Estimates for ideal, clean interfaces

1. CaSnF$_6$(11$\bar{2}$0) with a Ru(10$\bar{1}$0) overlayer: ML-r2SCAN+rVV10 (remark: this method failed a lab check: work of separation) work of separation 0.77 J/m²